ML-r²SCAN+rVV10 predicts that amorphous Y51Zr26Al15Hf8 oxide (remark: a learned potential made the glass) has an elastic modulus (E) of 127 GPa. ML-r²SCAN+rVV10 gives amorphous N49B37Si14 at 2.682 g/cm³ (remark: a learned potential made the glass) an elastic modulus (E) of 254 GPa. ML-r²SCAN+rVV10 gives amorphous Si44Y41Zr15 oxynitride with 95% N (remark: a learned potential made the glass) an elastic modulus (E) of 156 GPa. ML-r²SCAN+rVV10 predicts that a-P<sub>0.63</sub>Si<sub>0.29</sub>Hf<sub>0.08</sub>O<sub>2.31</sub> (remark: a learned potential made the glass) has an elastic modulus (E) of 59 GPa. ML-r²SCAN+rVV10 gives amorphous Ag23Te67Se10 (remark: a learned potential made the glass) an elastic modulus (E) of 29 GPa. ML-r²SCAN+rVV10 predicts that amorphous C82B18 at 3.081 g/cm³ (remark: a learned potential made the glass) has an elastic modulus (E) of 663 GPa. ML-r²SCAN+rVV10 predicts that amorphous Mg63Mo33Al4 oxide (remark: a learned potential made the glass) has an elastic modulus (E) of 90 GPa. ML-r²SCAN+rVV10 predicts that amorphous indium silicon oxynitride (In<sub>0.76</sub>Si<sub>0.24</sub>O<sub>1.08</sub>N<sub>0.36</sub>) (remark: a learned potential made the glass) has an elastic modulus (E) of 107 GPa. ML-r²SCAN+rVV10 predicts that amorphous silicon aluminum boron oxynitride (Si<sub>0.58</sub>Al<sub>0.21</sub>B<sub>0.21</sub>O<sub>1.659</sub>N<sub>0.087</sub>) (remark: a learned potential made the glass) has an elastic modulus (E) of 68 GPa. ML-r²SCAN+rVV10 gives a-Te<sub>0.63</sub>S<sub>0.22</sub>Ta<sub>0.15</sub> (remark: a learned potential made the glass) an elastic modulus (E) of 23 GPa. ML-r²SCAN+rVV10 predicts that a-S<sub>0.8</sub>As<sub>0.11</sub>Te<sub>0.09</sub> (remark: a learned potential made the glass) has an elastic modulus (E) of 12 GPa. ML-r²SCAN+rVV10 predicts that a-Se<sub>0.64</sub>Te<sub>0.21</sub>Ag<sub>0.15</sub> (remark: a learned potential made the glass) has an elastic modulus (E) of 22 GPa. ML-r²SCAN+rVV10 gives amorphous Hf78Sr22 oxide (remark: a learned potential made the glass) an elastic modulus (E) of 118 GPa. ML-r²SCAN+rVV10 gives amorphous Sb41Ge28Te19Se12 (remark: a learned potential made the glass) an elastic modulus (E) of 31 GPa. ML-r²SCAN+rVV10 predicts that a-Al<sub>0.92</sub>O<sub>0.08</sub> (ρ = 2.319 g/cm³) (remark: a learned potential made the glass) has an elastic modulus (E) of 100 GPa. ML-r²SCAN gives Co<sub>0.43</sub>B<sub>0.29</sub>Ca<sub>0.25</sub>Ta<sub>0.03</sub> metallic glass (remark: a learned potential made the glass; the modulus is about 15% above a fully relaxed glass's) an elastic modulus (E) of 79 GPa. ML-r²SCAN+rVV10 predicts that a-Si<sub>0.63</sub>B<sub>0.24</sub>Ta<sub>0.13</sub>O<sub>1.94</sub> (remark: a learned potential made the glass) has an elastic modulus (E) of 54 GPa. ML-r²SCAN+rVV10 predicts that a-BBiO<sub>x</sub> (B:Bi = 71:29) (remark: a learned potential made the glass) has an elastic modulus (E) of 46 GPa. ML-r²SCAN+rVV10 gives amorphous Zn64Sr28Mg8 oxide (remark: a learned potential made the glass) an elastic modulus (E) of 72 GPa. ML-r²SCAN+rVV10 gives a-Hf<sub>0.59</sub>Nb<sub>0.17</sub>Si<sub>0.16</sub>Zr<sub>0.08</sub>O<sub>2.08</sub> (remark: a learned potential made the glass) an elastic modulus (E) of 118 GPa. ML-r²SCAN+rVV10 predicts that Mo<sub>0.85</sub>C<sub>0.15</sub> metallic glass (ρ = 1.964 g/cm³) (remark: a learned potential made the glass) has an elastic modulus (E) of 183 GPa. ML-r²SCAN+rVV10 gives amorphous Ge26Te12Se62 (remark: a learned potential made the glass) an elastic modulus (E) of 15 GPa. ML-r²SCAN predicts that Co<sub>0.42</sub>Cu<sub>0.34</sub>Zr<sub>0.16</sub>Nb<sub>0.08</sub> metallic glass (remark: a learned potential made the glass; the modulus is about 15% above a fully relaxed glass's) has an elastic modulus (E) of 115 GPa. ML-r²SCAN+rVV10 gives amorphous Zn46Y37Mo17 oxide (remark: a learned potential made the glass) an elastic modulus (E) of 92 GPa.